Surrogate-model predictions

Q: What does surrogate r2SCAN+rVV10 give for Fdd2 Y3Ge5(001) on top of Cmcm YGe(010)?
A: The work of separation is 1.81 J/m².

Task: estimate the surrogate r2SCAN+rVV10 result for Pm-3m TbHg(110) on top of Fd-3m C(110) (remark: this method failed a lab check: work of separation).
Answer: work of separation 3.61 J/m²

Q: What does surrogate r2SCAN+rVV10 give for P6_3/m Nb3Se4(10-10) on top of Fm-3m Tl2PtCl6(100) (remark: this method failed a lab check: work of separation)?
A: The work of separation is 0.89 J/m².

Task: estimate the surrogate r2SCAN+rVV10 result for P4_2/mnm CoGa3(111) on top of Fd-3m MgCu2(111).
Answer: work of separation 2.6 J/m²